crystal, symmetry, case, theory, remark, result
monoclinic Pd7Mo15Ga12, C2/m, -, ML-DFT-r2SCAN, -, plasma energy ħω_p 2.4 eV
LaTiAu, Cmcm, (010) surface, ML-DFT-r2SCAN, -, WF 2.6 eV
bilayer CrS2, -, -, ML-r²SCAN+rVV10, this method failed a lab check, work of separation 0.39 J/m^2
orthorhombic CuHo2KSe4, Cmcm, "neutral missing Cu atom, in the copper-rich limit", ML-DFT-r2SCAN, -, defect formation energy 0.6 eV
Cu3Au(111) on ZrO2(111) (baddeleyite structure), -, -, ML-r²SCAN+rVV10 with HSE06 band edges, -, n-type Schottky barrier 1.5 eV
tetragonal Zn15CdSi15As32Po, P-4, -, ML-HSEsol, -, E_f -0.2 eV per atom
CsTlSnS3, C2/m, -, ML-r²SCAN+rVV10, -, conduction-band effective mass 1.0 m0
"non-crystalline silicon yttrium aluminum oxynitride (Y/(Si+Y+Al) = 0.3, Al/(Si+Y+Al) = 0.14, N/(N+O) = 0.3)", -, -, an ML model of a learned potential, -, density ρ 3.6 g/cm³